Learned estimates of DFT results.

Formula  Space group  System  Functional  Remark  Result
ordered Ca0.75Sr0.25Se  I4/mmm  neutral selenium monovacancy (VSe), selenium chemical potential at its upper limit  ML-r²SCAN+rVV10  -  defect formation energy 5.17 eV
BaGe2  Pnma  As on Ge's site, in the growth that favours it most  ML-r²SCAN with HSE06 band edges  further charges may be stable  midgap formation energy 0.45 eV
amorphous Y37Zr28La26Sr9 oxynitride with 10% N  -  -  ML-r²SCAN+rVV10  a learned potential made the glass  Young modulus 97 GPa
YAu2Sn  Fm-3m  -  ML-r2SCAN  -  bare plasma frequency ωpl 6.51 eV
Lu8Hf3ZnCoS20  P21/m  -  ML-r²SCAN+rVV10  -  bulk modulus K 70 GPa
Si0.125Ge0.875/Al0.25Ga0.75As on Si0.75Ge0.25(001)  -  -  ML-HSE06 + SOC  this method failed a lab check  valence band offset ΔEv (positive if lower in Al0.25Ga0.75As) 0.62 eV
P63/mmc PdTe(10-10) on Fm-3m BaTe(100)  -  -  ML-r²SCAN+rVV10 with HSE06 band edges  this method failed a lab check  Schottky barrier Φn 1.39 eV
amorphous germanium-silicon-antimony-tellurium (17 at.% Ge, 10 at.% Si, 23 at.% Sb and 50 at.% Te)  -  -  ML-r²SCAN+D3  a learned potential made the glass  formation energy 0.06 eV/atom
Eu3TaO7  C2221  (011) surface  ML-r2SCAN  -  VBM depth below vacuum 5.49 eV
amorphous gallium-silicon-tellurium (11 at.% Ga, 30 at.% Si and 59 at.% Te)  -  -  ML-r²SCAN+D3  a learned potential made the glass  formation energy -0.06 eV/atom
CsTl4InAl4Sn5O20  P-4  -  ML-HSE06  -  static dielectric constant κ 13.1
BaSi on InP(001)  -  -  ML-r²SCAN with HSE06 band edges  this method failed a lab check  Schottky barrier Φn 0.12 eV